Estimates for ideal, clean interfaces

Crystal; Method; Remark; Work of separation [J m-2]
hcp Tl (10-10) with a hcp Er (0001) overlayer; ML-estimated r2SCAN+rVV10; -; 1.9
hexagonal Co (0001) with a cubic V₃Ge (100) overlayer; ML-estimated r2SCAN+rVV10; -; 4.32
Cmcm HfSi2(010) on P4132 Nb3Al2C(100); ML-estimated r2SCAN+rVV10; -; 3.93
CoAl (110)/B₂O₃ (01−11) (trigonal boria type); ML-estimated r2SCAN+rVV10; this method failed a lab check: a work of adhesion's change between two substrates; 0.42
P63/mcm Zr5Si3(0001) on Fm-3m CdF2(111); ML-estimated r2SCAN+rVV10; this method failed a lab check: work of separation; 2.14
tetragonal CuAu (101) with a tetragonal Sn (100) overlayer; ML-estimated r2SCAN+rVV10; -; 1.75
P63/mmc Cd(0001) on Fd-3m LaRh2(111); ML-estimated r2SCAN+rVV10; -; 2.26
orthorhombic MgB₄ (100) with a NaTl-type LiGa (111) overlayer; ML-estimated r2SCAN+rVV10; this method failed a lab check: work of separation; 1.64
tetragonal BaHI (001) with a fcc Pd (100) overlayer; ML-estimated r2SCAN+rVV10; this method failed a lab check: work of separation; 0.9
Pm-3m CsPbCl3(100) on Pm-3m TlCl(110); ML-estimated r2SCAN+rVV10; -; 0.42
trigonal Ni₂In₃ (10-10) with a cubic AuZn (110) overlayer; ML-estimated r2SCAN+rVV10; -; 2.27
cubic GaP (110) with a bcc Ta (100) overlayer; ML-estimated r2SCAN+rVV10; this method failed a lab check: work of separation; 3.29